Estimated by a model fitted to DFT

| Crystal | System | Functional | Binding energy of the pair in charge state -3 [eV] |
|---|---|---|---|
| monoclinic HfO2 | Lu_Hf-Mg_Hf complex | ML-estimated HSE06 | -0.33 |